Approximate values from a learned model for known or invented materials

formula; symmetry; theory; vibrational free energy (298 K) [meV/atom]
SrCoP; I4_1md, No. 109; ML-r2SCAN meta-GGA; -14
Y5Mn3Si2N; P3m1; ML-r2SCAN meta-GGA; -13
B1 ThSb; -; ML-r²SCAN+rVV10; -60
MgSnSSi; F-43m; ML-r²SCAN+rVV10; -7
SrAl3Ir2Rh; Pmmn; ML-r2SCAN meta-GGA; -13
AgZnBiF6; P-31c, No. 163; ML-r2SCAN meta-GGA; -16
AgPO3; P-1, No. 2; ML-r2SCAN meta-GGA; 47
Er3O2F5; Pnma, No. 62; ML-r2SCAN meta-GGA; 18
Ag2SbO4; I4/mmm, No. 139; ML-r2SCAN meta-GGA; 10
Ca5La2Sm3Cu5Br5O15; P4/nmm, No. 129; ML-r2SCAN meta-GGA; 7
Rb2PtH6; Fm-3m, No. 225; ML-r2SCAN meta-GGA; 109
BaAs3O5F4H; P-1, No. 2; ML-r2SCAN meta-GGA; 38
Zn8GaCu7F40; P-1, No. 2; ML-r2SCAN meta-GGA; 19
VNiPd2F10; P1; ML-r²SCAN+U; 16
SnSb2; C2/m, No. 12; ML-r2SCAN meta-GGA; -65
Ti(CN2)2; Pn-3m, No. 224; ML-r2SCAN meta-GGA; 87